Properties predicted by machine learning for real and hypothetical materials (not calculations):

When Bi2H3F [Pn-3m] is calculated with ML-r2SCAN+rVV10, from the Fermi surface, the average Drude plasma frequency is 5.12 eV.
We ran ML-r2SCAN+rVV10 on NaH2AsO4·H2O [P2_1/m] (remark: without LO-TO splitting) and found that its maximum zone-center phonon frequency (no LO-TO splitting) is 3527 cm⁻¹.
We ran ML-r2SCAN+rVV10 on Pt(110)/1L-SnS2 and found that its work per unit area to rigidly separate the interface is 2.15 J/m2.
When a Nb5Te4/CdTe(110) stack is calculated with ML-r2SCAN meta-GGA, the areal energy density of the interface is 0.45 J/m2.